According to ML-r2SCAN, tetragonal Na2Nb2O7Sr (#139) has a rigidity modulus of 64 GPa.

At the ML-r2SCAN with HSE06 band edges level, the Zr5Si3/Ge(110) contact (remark: this method failed a lab check) shows an n-SBH of 0.52 eV.

According to ML-r2SCAN, Si-Al-Ti-O-N glass (cation ratio Si:Al:Ti = 72:23:5, N/(N+O) = 0.17) (remark: a learned potential made the glass) has a formation energy per atom (ΔEf) of -2.59 eV per atom.

According to ML-r2SCAN+rVV10 with HSE06 band edges, C2/m NbTe2(10-1) on Fm-3m ZrO2(111) (remark: this method failed a lab check) has an n-SBH of 1.92 eV.

According to ML-r2SCAN+U, one molybdenum and one zirconium atom with their lattice sites swapped in monoclinic Mo2O12Zr5 (#5) (charge: 0) has a close anti-site pair energy of 0.16 eV.

At the ML-r2SCAN+rVV10 level, ZrCl2(0001) on a SrTa4O11(11-20) substrate (remark: this method failed a lab check) shows an interface separation energy of 0.35 J m⁻².

At the ML-r2SCAN level, V_Mn⁰ in orthorhombic MnSbTi2 (#44) (Mn-rich) shows an energy of formation of 0.69 eV.

According to ML-r2SCAN with HSE06 band edges, HfMo2 on AlGaN2(000-1) (remark: this method failed a lab check) has an n-SBH of 1.20 eV.

At the ML-HSE06 level, monoclinic BLiMg3O7Si (#8) shows an estimated Eg of 6.16 eV.

At the ML-r2SCAN level, HoRhZn (Pnma) (remark: 4f levels left out) shows an estimated Eg of 0.00 eV.

At the ML-r2SCAN level, the (102) face of tetragonal LiS2Tl (#122) shows an ionization potential of 6.08 eV.

At the ML-HSE06 level, K2ZrSi3O9 (P63/m) shows a static k value of 8.1.

According to ML-r2SCAN, orthorhombic MnNbRh2 (#59) has an average linear thermal expansion coefficient at 300 K of 9.0 ppm/°C.

At the ML-HSE06+D3 level, ZnCd2S3 (Imm2) shows an estimated Eg of 2.43 eV.

According to ML-r2SCAN+rVV10, the (100) face of monoclinic HfSe4V (#10) has a workfunction of 5.78 eV.

According to ML-r2SCAN+rVV10, monolayer HfS2 on Cr(110) has a rigid work of separation of 2.41 J m⁻².

At the ML-HSE06 level, MgZn2Al2Se6 (C2) shows an estimated Eg of 3.07 eV.

At the ML-HSE06 with spin–orbit coupling level, AlAs0.8125P0.1875/MgS on Si0.25Ge0.75(001) (remark: this method failed a lab check) shows a conduction band offset (second layer relative to the first layer) of 0.31 eV.

At the ML-r2SCAN+rVV10 level, SiTiBOx glass (Si:Ti:B = 62:31:7) (remark: a learned potential made the glass) shows an E-modulus of 61 GPa.

According to ML-r2SCAN, a neutral La vacancy in LaNi2Sb2 (P4/nmm) (La-rich) has an energy of formation of 4.28 eV.

At the ML model of the study of adsorption in HSE06 (starting from r2SCAN's structures) level, the (10-11) face of rhombohedral GaLu6Zn (#148) shows an energy of adsorption of OH from the Heyd–Scuseria–Ernzerhof (HSE06) functional of -2.69 eV.

At the ML-r2SCAN+rVV10 level, the (101) face of orthorhombic BrMgS2Sb (#62) shows a surface energy of 0.38 J m⁻².

According to an ML model of a dielectric-dependent hybrid with spin–orbit coupling, the LaxBi1−xAlO3 (x = 0.5)/PbSnO3 heterojunction, pseudomorphic on K0.5Ag0.5TaO3(001) (remark: this method failed a lab check) has a conduction band offset (second layer relative to the first layer) of -0.65 eV.

According to ML-r2SCAN+rVV10, YSiZrOx glass (Y:Si:Zr = 58:28:14) (remark: a learned potential made the glass) has an E-modulus of 107 GPa.